Rough figures, taken from calculations and perturbed at random

approximate HSE06 gives the La_Al-V_O pair in alpha-Al2O3 (remark: a lower state of La_Al–v_O(+3) may be missing) a distance of the +3/+2 level below the conduction band of 7.54 eV.